Estimated by a model fitted to DFT

- Gd2BiO2(101)/PtTe2(0001): surrogate r²SCAN+rVV10 interface separation energy 0.8 J/m2